Estimates, from a fitted model

# ML-estimated band gap E_g [eV]; ML-estimated bulk modulus [gigapascals]; ML-estimated heat of formation [eV per atom]; ML-estimated hardness [GPa]
Re₄(As₂Se)₃ [No. 216]: 0.71 90 -0.24 6.0
Mn₂.₉₅Mg₀.₀₅TeO₆: 2.7 130 -1.82 6.5
NbSeO: 0.79 60 -1.81 5.6
SrPdBr4: 2.0 23 -1.41 1.01
Sn₀.₁Ge₀.₉Te: 0.62 35 -0.22 1.06
InBi1.7Tb0.3O4Br: 2.4 74 -1.68 2.86
InP₀.₉₄Sb₀.₀₆: 1.2 67 -0.33 4.67
Pb₀.₈₃Al₀.₁₇O₂: 1.9 160 -1.26 6.7
BiCl: 0.58 20 -0.64 0.56
SiS6Sn2AgBi: 1.5 35 -0.47 1.71
TeAsRu: 0.80 120 -0.41 7.4
K2CdGe3Se8: 2.3 20 -0.68 1.60
RbNbMoO₆: 3.2 61 -2.40 4.15
Gd0.94Fe0.06N: 1.3 160 -1.69 11.6
CuSbPbS₀.₇Se₂.₃: 0.9 34 -0.35 1.13
Hg₆Rb₂Se₇: 1.1 31 -0.51 0.60
CsAlS₂: 4.7 21 -1.60 1.35
Eu₂Hf₂O₇: 3.4 180 -3.71 13.0
NaSmCdSe₃: 2.3 37 -1.46 1.37
Ba₇In₁.₉Fe₀.₁Se₆F₈: 1.8 50 -2.93 2.46
Al₀.₄₅Zn₀.₆₂Sb₀.₃₈Te₀.₅₅: 1.9 49 -0.44 2.69
Al0.58Ga0.42N: 4.7 200 -1.27 17.0
TmScO₃: 5.9 180 -3.94 9.2
Cd₃Hg₂Te₂I₂Cl₂: 2.3 24 -0.63 0.63
Rb₀.₆Cs₀.₄CaF₃: 10.7 49 -3.74 1.23
Cu₀.₉Ta₀.₁O₂: 1.0 80 -0.66 6.5
Sr₂P₂Tc₂O₁₁: 1.9 80 -2.55 6.3
BiI₀.₄Br₀.₆: 0.17 19 -0.43 0.60
In₀.₉₈Ga₁.₀₂CuS₃.₅: 1.9 59 -0.74 3.36
Nd₂Mn₃Sb₄O₁₂: 2.4 72 -2.22 4.30
GaAs₀.₅₅P₀.₄₅ [No. 216]: 2.0 80 -0.46 7.7
K2HgSe2(H2O)2: 2.4 19 -0.91 0.92